Machine-learning estimates, not calculations

ML-predicted r2SCAN+rVV10 run on sodium lutetium sulfide (0001) covered by Sr₂PdO₃ (001) finished: interface separation energy = 0.73 J m⁻²
ML-predicted r2SCAN+rVV10 run on Pm-3m TiRe(100) on I-4 Zr3Te(100) finished: interface separation energy = 4.39 J m⁻²
ML-predicted r2SCAN+rVV10 run on copper niobium sulfide (110) covered by Y₃Ge₄ (001) (remark: this method failed a lab check: work of separation) finished: interface separation energy = 1.55 J m⁻²
ML-predicted r2SCAN+rVV10 run on V₆Si₅ (010) covered by HfSiS (001) finished: interface separation energy = 1.22 J m⁻²
ML-predicted r2SCAN+rVV10 run on B₁₃C₂ (011̄2) covered by Pt₂B (101̄0) finished: interface separation energy = 3.65 J m⁻²
ML-predicted r2SCAN+rVV10 run on manganese phosphorus trisulfide (001) covered by nickel disilicide (111) (remark: this method failed a lab check: work of separation) finished: interface separation energy = 0.35 J m⁻²
ML-predicted r2SCAN+rVV10 run on holmium monosulfide (100) covered by nickel germanide (001) finished: interface separation energy = 1.57 J m⁻²
ML-predicted r2SCAN+rVV10 run on interface between cobalt aluminide (110) and TaN-ended ε-Fe2N-type ditantalum nitride (1̄21̄1) (remark: this method has passed no lab check, and failed one on pairs that react) finished: work of interfacial separation per unit area = 3.93 J m⁻²